- melt-quenched amorphous C₇₀O₈Si₂₂ (ρ = 2.699 g/cm³): ML-r²SCAN+rVV10 (remark: a learned potential made the glass) Young's modulus 258 GPa
- melt-quenched amorphous Si₀.₆₈Al₀.₂₅B₀.₀₇O₁.₈₄: ML-r²SCAN+rVV10 (remark: a learned potential made the glass) Young's modulus 71 GPa
- melt-quenched amorphous Na₀.₅Te₀.₅: ML-r²SCAN+rVV10 (remark: a learned potential made the glass) Young's modulus 25.8 GPa
- melt-quenched amorphous Zr₀.₇₅Al₀.₂₅O₁.₈₇₅: ML-r²SCAN+rVV10 (remark: a learned potential made the glass) Young's modulus 143 GPa
- amorphous Ti74B6Nb20: ML-r2SCAN (remark: a learned potential made the glass; the modulus is about 15% above a fully relaxed glass's) Young's modulus 94 GPa
- amorphous Al52Zr48: ML-r2SCAN (remark: a learned potential made the glass; the modulus is about 15% above a fully relaxed glass's) Young's modulus 114 GPa
- amorphous Hf79Ga21 oxide: ML-r²SCAN+rVV10 (remark: a learned potential made the glass) Young's modulus 144 GPa
- melt-quenched amorphous B₂₄Te₆₂Ti₁₄: ML-r2SCAN (remark: a learned potential made the glass; the modulus is about 15% above a fully relaxed glass's) Young's modulus 27.7 GPa